C$_{13}$H$_{17}$NO (space group P2$_1$) was studied in ML-DFT-r2SCAN, where its electron effective mass equals 5.6 electron masses.
ZrC6N4H8F6 (space group P312) was studied in ML-r2SCAN+rVV10, where its electron effective mass equals 6.7 electron masses.
Mg2O(CN2) (space group P-4m2) was studied in ML-DFT-r2SCAN, where its electron effective mass equals 0.58 electron masses.
BiGa$_3$(BO$_3$)$_4$ (space group R32) was studied in ML-DFT-r2SCAN, where its electron effective mass equals 1.46 electron masses.
Ni2CoSn3(SbO4)6 (space group P1) was studied in ML-r2SCAN+U, where its electron effective mass equals 0.29 electron masses.
Within ML-DFT-r2SCAN, KRaY(PrO3)2 (space group R3m) is found to have an electron effective mass of 0.73 electron masses.
Rb$_2$AgBiCl$_6$ (space group I4/m) was studied in ML-r2SCAN+rVV10, where its electron effective mass equals 0.52 electron masses.
Within ML-r2SCAN+rVV10, Ga$_4$Sb$_3$As (space group Pmn2$_1$) is found to have an electron effective mass of 0.072 electron masses.
Within ML-r2SCAN+U+rVV10, K3Rb21Ce8Br48 (space group Pnma) is found to have an electron effective mass of 48 electron masses.
Within ML-r2SCAN+rVV10, C$_7$H$_3$Li$_2$NO$_4$ (space group C2/c) is found to have an electron effective mass of 6.3 electron masses.
GaTaO$_4$ (space group Pnc2) was studied in ML-DFT-r2SCAN, where its electron effective mass equals 1.72 electron masses.
Within ML-r2SCAN+rVV10, K2TiI6 (space group Fm-3m, no. 225) is found to have an electron effective mass of 1.73 electron masses.
CuAg2GeO6 (space group Cmcm) was studied in ML-DFT-r2SCAN, where its electron effective mass equals 2.05 electron masses.
NdSF (space group Pna2$_1$) was studied in ML-r2SCAN+rVV10, where its electron effective mass equals 0.73 electron masses.
SrHg$_2$O$_3$ (space group Immm) was studied in ML-HSE06 with spin-orbit coupling where it matters, over all directions, where its electron effective mass equals 0.34 electron masses.
Zn(SH)F (space group Pnma) was studied in ML-DFT-r2SCAN, where its electron effective mass equals 0.38 electron masses.